Estimates for ideal, clean interfaces

Q: What does surrogate r2SCAN+rVV10 give for Ce (001) on orthorhombic perovskite-structured NaTaO3 (120) (remark: this method failed a lab check: a work of adhesion's change between two substrates)?
A: The ideal work of separation is 1.57 J/m^2.

Q: What does surrogate r2SCAN+rVV10 give for P41212 Ti5Si4(101) on I4/mcm Zr2Si(001)?
A: The ideal work of separation is 4.05 J/m^2.